- In(101)/Ti-terminated PbTiO$_{3}$(100) interface: ML-r2SCAN+rVV10 with HSE06 band edges electron barrier 0.61 eV
- Ir(001) on ZnO(11−20) (wurtzite structure): ML-r2SCAN+rVV10 with HSE06 band edges electron barrier 0.37 eV
- Li(110)/CdF$_{2}$(111) interface: ML-r2SCAN+rVV10 with HSE06 band edges electron barrier -0.05 eV
- Rh(111) on SiC(110) (zinc blende structure): ML-r2SCAN+rVV10 with HSE06 band edges electron barrier 0.90 eV